Machine-learning estimates, not calculations

We ran ML-estimated r2SCAN+rVV10 on a Pm3̄m NbIr₃(111)/P3̄m1 SrMg₂Bi₂(0001) stack (remark: this method failed a lab check: work of separation) and found that its W_sep is 2.12 J/m².